Surrogate-model predictions

rock-salt MgO, 0 state of Cu_i by surrogate r2SCAN => activation energy for migration 0.3 eV
GaSb (F-43m), Zr migration by the vacancy mechanism, zinc-blende, on Ga's site, paired with a vacancy of Ga, charge 0 by ML-estimated HSE06 => kinetic barrier to long-range diffusion 1.86 eV
SiC (P63mc), vacancy-mediated Ni_C (V_C partner) carrying total charge -2, 4H by ML-predicted r2SCAN => migration energy 3.98 eV
Ni, substitutional C on the Ni sublattice diffusing with a Ni vacancy, fcc by ML-r2SCAN => migration barrier 1.24 eV